Estimates for ideal, clean interfaces

P63mc ZnO(10-10) on Pnma Ca2SiO4(100) / ML-estimated r2SCAN+rVV10 / work per unit area to separate the interface into two free surfaces: 1.68 J/m^2
MnIr(112) on top of TaNi₃(001) / ML-estimated r2SCAN+rVV10 / work per unit area to separate the interface into two free surfaces: 4.3 J/m^2
Sr₃SnO(100) on top of Ca₄Sb₂O(001) / ML-estimated r2SCAN+rVV10 (remark: this method failed a lab check: work of separation) / work per unit area to separate the interface into two free surfaces: 0.71 J/m^2
HfW₂(111) on top of Ti₆O(101̄0) / ML-estimated r2SCAN+rVV10 / work per unit area to separate the interface into two free surfaces: 5.32 J/m^2